Estimates from a network trained on simulations for real and hypothetical materials:

crystal & functional & remark & electron barrier from the first layer into the second [eV] \\
\hline
CaSnO3–BiGaxSc1−xO3 (x = 0.25) heterointerface (substrate: SrZrO3(001)) & an ML model of a dielectric-dependent hybrid + spin-orbit coupling & this method failed a lab check & 0.44 \\
KTaxSb1−xO3 (x = 0.25)–PbTiO3 heterointerface (substrate: Y0.5Bi0.5Ga0.25Lu0.75O3(001)) & an ML model of a dielectric-dependent hybrid + spin-orbit coupling & this method failed a lab check & 1.06 \\
β-Al0.25In0.25Ga1.5O3/β-Al1.25Ga0.75O3 on β-Ga2O3(−201) & an ML model of a dielectric-dependent hybrid + spin-orbit coupling & this method failed a lab check & 0.90 \\
β-Al0.25In0.5Ga1.25O3/β-Al1.5Ga0.5O3 on β-Al0.75Ga1.25O3(010) & an ML model of a dielectric-dependent hybrid + spin-orbit coupling & this method failed a lab check & 1.93 \\
AgTaxSb1−xO3 (x = 0.25)–BiScxIn1−xO3 (x = 0.75) heterointerface (substrate: BiSc0.75In0.25O3(001)) & an ML model of a dielectric-dependent hybrid + spin-orbit coupling & this method failed a lab check & 1.78 \\
NaSbO3–LaAlO3 heterointerface (substrate: LaGaO3(001)) & an ML model of a dielectric-dependent hybrid + spin-orbit coupling & this method failed a lab check & 2.79 \\
BaxSr1−xHfO3 (x = 0.5)–SrHfO3 heterointerface (substrate: SrTiO3(001)) & an ML model of a dielectric-dependent hybrid + spin-orbit coupling & this method failed a lab check & 0.37 \\
PbTiO3/CaHf0.5Sn0.5O3 on SrTiO3(001) & an ML model of a dielectric-dependent hybrid + spin-orbit coupling & this method failed a lab check & 2.80 \\
PbZrxGe1−xO3 (x = 0.25)–AgNbO3 heterointerface (substrate: KTaO3(001)) & an ML model of a dielectric-dependent hybrid + spin-orbit coupling & this method failed a lab check & -0.77 \\
SrSnO3–Y0.5Bi0.5Sc0.25In0.75O3 heterointerface (substrate: YInO3(001)) & an ML model of a dielectric-dependent hybrid + spin-orbit coupling & this method failed a lab check & 1.39 \\
NaSbO3–BaxPb1−xTiO3 (x = 0.5) heterointerface (substrate: LaAlO3(001)) & an ML model of a dielectric-dependent hybrid + spin-orbit coupling & this method failed a lab check & 0.53 \\
BaSnxTi1−xO3 (x = 0.5)–YGaxIn1−xO3 (x = 0.5) heterointerface (substrate: BiAlO3(001)) & an ML model of a dielectric-dependent hybrid + spin-orbit coupling & this method failed a lab check & 0.67 \\
SrZrxTi1−xO3 (x = 0.5)–NaNbO3 heterointerface (substrate: PbSnO3(001)) & an ML model of a dielectric-dependent hybrid + spin-orbit coupling & this method failed a lab check & -1.13 \\
β-Al1.25In0.25Ga0.5O3–β-Al0.5In0.25Ga1.25O3 heterointerface (substrate: β-Ga2O3(010)) & an ML model of a dielectric-dependent hybrid + spin-orbit coupling & this method failed a lab check & -0.52 \\
KTaxNb1−xO3 (x = 0.25)–LaAlxSc1−xO3 (x = 0.5) heterointerface (substrate: Ca0.5Pb0.5Zr0.5Sn0.5O3(001)) & an ML model of a dielectric-dependent hybrid + spin-orbit coupling & this method failed a lab check & 3.12 \\
SrSnxTi1−xO3 (x = 0.5)–KTaxNb1−xO3 (x = 0.5) heterointerface (substrate: BaSnO3(001)) & an ML model of a dielectric-dependent hybrid + spin-orbit coupling & this method failed a lab check & -1.40 \\
BaxPb1−xSnO3 (x = 0.5)–BaSnO3 heterointerface (substrate: SrTiO3(001)) & an ML model of a dielectric-dependent hybrid + spin-orbit coupling & this method failed a lab check & -0.22 \\
LaInO3/Sr0.5Pb0.5HfO3 on Sr0.5Pb0.5ZrO3(001) & an ML model of a dielectric-dependent hybrid + spin-orbit coupling & this method failed a lab check & -0.03 \\
BiScO3–PbZrxTi1−xO3 (x = 0.25) heterointerface (substrate: NaNbO3(001)) & an ML model of a dielectric-dependent hybrid + spin-orbit coupling & this method failed a lab check & -1.02 \\
β-(AlxIn1−x)2O3 (x = 0.75)–β-Ga2O3 heterointerface (substrate: β-In0.25Ga1.75O3(010)) & an ML model of a dielectric-dependent hybrid + spin-orbit coupling & this method failed a lab check & -0.85 \\
BiAl0.25Sc0.75O3/Sr0.5Ca0.5TiO3 on K0.5Ag0.5TaO3(001) & an ML model of a dielectric-dependent hybrid + spin-orbit coupling & this method failed a lab check & -0.55 \\
β-(AlxIn1−x)2O3 (x = 0.75)–β-(AlxGa1−x)2O3 (x = 0.25) heterointerface (substrate: β-In0.25Ga1.75O3(001)) & an ML model of a dielectric-dependent hybrid + spin-orbit coupling & this method failed a lab check & -0.49 \\
PbZr0.75Ti0.25O3/AgTa0.5Nb0.5O3 on Sr0.5Pb0.5Hf0.75Ti0.25O3(001) & an ML model of a dielectric-dependent hybrid + spin-orbit coupling & this method failed a lab check & -0.70 \\
Ba0.5Sr0.5Hf0.25Ge0.75O3–LaxBi1−xScO3 (x = 0.5) heterointerface (substrate: YSc0.25In0.75O3(001)) & an ML model of a dielectric-dependent hybrid + spin-orbit coupling & this method failed a lab check & 1.02 \\